compound  space group  case  theory  result
monoclinic Ba8AgP5  P2_1/m  -  ML-r²SCAN+rVV10  mean lattice thermal conductivity with one isotope of each element at 300 K by the Boltzmann equation in r2SCAN 0.87 W/(m K)
rhombohedral Ba6Cu3Sn3SbCs16  R3c  temperature: 300  ML-DFT-r2SCAN  mean lattice thermal conductivity with one isotope of each element at 300 K by the Boltzmann equation in r2SCAN 0.302 W/(m K)
tetragonal ZnInAlS4  I-4  300 K  ML-DFT-r2SCAN  isotopically pure lattice thermal conductivity 9.8 W/(m K)
triclinic Li2Ag2MgBeSi2S8  P1  temperature: 300  ML-DFT-r2SCAN  mean lattice thermal conductivity with one isotope of each element at 300 K by the Boltzmann equation in r2SCAN 1.75 W/(m K)
rhombohedral K4SrPu3O12  R-3  300 K  ML-r²SCAN+U  isotopically pure lattice thermal conductivity 2.09 W/(m K)
LiAlSi2As4  Ibca  -  ML-r²SCAN+rVV10  mean lattice thermal conductivity with one isotope of each element at 300 K by the Boltzmann equation in r2SCAN 12.7 W/(m K)
monoclinic La2CuPdO6  P2_1/c  300 K  ML-DFT-r2SCAN  isotopically pure lattice thermal conductivity 3.8 W/(m K)
monoclinic Cs36TaP14I20  C2/c  300 K  ML-r²SCAN+rVV10  isotopically pure lattice thermal conductivity 0.282 W/(m K)